According to ML-r²SCAN, MgHfSb2O8 [Cmmm] has a magnetic moment of 0.000 μB/atom.
According to ML-r2SCAN+rVV10, LiBr(100) on top of CaTa4O11(11-22) has a shortest distance across of 1.86 Å.